Machine-learning estimates, not calculations

ML-predicted r2SCAN+rVV10 gives cubic Ge (110) covered by tetragonal BiOCl (001) a work of separation of 0.3 J/m².
ML-predicted r2SCAN+rVV10 predicts that a film of Pd (001) on B-terminated rhombohedral MoB2-structured MoB2 (0001) (remark: this method has passed no lab check, and failed one on pairs that react) has a work of separation of 4.1 J/m².
ML-predicted r2SCAN+rVV10 predicts that Pm-3m Pd3Sn(111) on I-42d CuInS2(103) (remark: this method failed a lab check: work of separation) has a work of separation of 1.6 J/m².
ML-predicted r2SCAN+rVV10 gives tetragonal LaCuOS (102) covered by cubic LaMg (110) (remark: this method failed a lab check: work of separation) a work of separation of 1.4 J/m².
ML-predicted r2SCAN+rVV10 predicts that a film of Ga (010) on C40-structured NbSi2 (0001) (remark: this method has passed no lab check, and failed one on pairs that react) has a work of separation of 2.4 J/m².
ML-predicted r2SCAN+rVV10 gives Pmmn Ag3Sn(100) on Fd-3m LuRh2(111) a work of separation of 3 J/m².
ML-predicted r2SCAN+rVV10 gives tetragonal Ta4N5 (100) covered by fcc Pt (100) a work of separation of 3.9 J/m².
ML-predicted r2SCAN+rVV10 predicts that cubic ZrB12 (111) covered by cubic Ca (111) has a work of separation of 3.4 J/m².
ML-predicted r2SCAN+rVV10 gives tetragonal Sn (100) covered by trigonal TiSe2 (0001) a work of separation of 0.5 J/m².
ML-predicted r2SCAN+rVV10 predicts that Fm-3m HfB12(110) on P63/mmc Cd(0001) has a work of separation of 1.8 J/m².
ML-predicted r2SCAN+rVV10 predicts that half-Heusler LiZnP (110) covered by tetragonal NbAs (001) (remark: this method failed a lab check: work of separation) has a work of separation of 2.7 J/m².
ML-predicted r2SCAN+rVV10 predicts that trigonal BiPO4 (10-10) covered by hexagonal YGa2 (0001) (remark: this method failed a lab check: work of separation) has a work of separation of 2.5 J/m².